Estimated by a model fitted to DFT

Calculations on Li replacing Ga neighboring Y replacing Ga in monoclinic gallium sesquioxide with estimated hybrid DFT (HSE06) (remark: shallow levels aren't counted) yield a trap level Et − Ev (+1/0) of 1 eV.